ML-r2SCAN with HSE06's shift predicts that Sb0.47Se0.42Ga0.11 glass (remark: a learned potential made the glass; this method failed a lab check) has a predicted Tauc gap of 0.65 eV. ML-r2SCAN predicts that the (100) surface of NaTiNiGeO6 (P-1) has an ionization potential (IP) of 6.21 eV.